Machine-learning estimates, not calculations

At the estimated r2SCAN+rVV10 level, the barium oxide (100)/calcium hydride iodide (001) interface shows an interface separation energy of 0.26 J/m².
According to estimated r2SCAN+rVV10, the rhenium(0001)/barium triselenide (100) interface (remark: this method failed a lab check: work of separation) has an interface separation energy of 3.01 J/m².
At the estimated r2SCAN+rVV10 level, the molybdenum disilicide (101)/Sb<sub>2</sub>Te<sub>2</sub>Se(0001) interface (remark: this method failed a lab check: work of separation) shows an interface separation energy of 0.67 J/m².
According to estimated r2SCAN+rVV10, Pm-3m MgAu(110) on Pbcn W2C(010) has an interface separation energy of 2.98 J/m².